Values estimated by a neural network for materials that may not exist (not first-principles results).

With ML-r2SCAN with HSE06's shift, we obtain for amorphous Si31.7B4.7O49.6N14 (remark: a learned potential made the glass; this method failed a lab check) an estimated optical band gap (Tauc) of 5.71 eV.
Calculations on N on Te's site in TeSO4 (Cc) with an ML model of the study of a defect (r2SCAN, against HSE06's band edges) (remark: further charges may be stable) yield a defect formation energy E_f (EF at midgap, most favorable chemical potentials) of 3.14 eV.
With ML-r2SCAN+rVV10, we obtain for TiN(001) on LiYF4(112) (scheelite structure) (remark: this method failed a lab check) an interfacial work of separation of 0.65 J m-2.
Calculations on Cs3KTe2 (P-4m2) with ML-r2SCANh (remark: without LO-TO splitting) yield a highest phonon wavenumber at q = 0 (without LO–TO splitting) of 121 cm⁻¹.